Machine-learning estimates, not calculations

- PtCoO2(0001)/Zr(10-10) interface: ML-estimated r2SCAN+rVV10 work of separation 6.8 J/m²
- Fd-3m PrMg2(100) on P63/mmc VP(10-10): ML-estimated r2SCAN+rVV10 work of separation 2.6 J/m²
- Fe2B(211)/Cu3Sn(100) interface: ML-estimated r2SCAN+rVV10 work of separation 3.1 J/m²
- TaNi2(110)/Ag5SbS4(010) interface: ML-estimated r2SCAN+rVV10 (remark: this method failed a lab check: work of separation) work of separation 2.5 J/m²
- Pt(111)/Zr3Al3C5(0001) interface: ML-estimated r2SCAN+rVV10 work of separation 4.4 J/m²
- SrZnF4(112)/Ag2BaGeS4(100) interface: ML-estimated r2SCAN+rVV10 work of separation 0.7 J/m²
- Er(10-10)/VP(10-10) interface: ML-estimated r2SCAN+rVV10 work of separation 3.3 J/m²
- TiTc(110)/CoB(001) interface: ML-estimated r2SCAN+rVV10 work of separation 4.8 J/m²
- RuAl(110) on an AlPO4(10−12) substrate: ML-estimated r2SCAN+rVV10 (remark: this method failed a lab check: a work of adhesion's change between two substrates) work of separation 0.9 J/m²